Calculated results with some random noise added

monoclinic HfO2, Ti_Hf substitution paired with a hafnium vacancy by approximate HSE06 (remark: Ti_Hf–v_Hf(-4) may not be converged; some electrons of Ti_Hf–v_Hf(-5) may be the host's own; Ti_Hf–v_Hf(-5) may not be converged; Ti_Hf–v_Hf can rearrange into a lower defect) => -4/-5 level below the conduction band minimum 1.14 eV
α-quartz SiO2, one Al atom in place of a host Si atom in the first coordination shell of one H atom in an interstitial position by approximate HSE06 => +1/0 transition level relative to the CBM (downward) 7.84 eV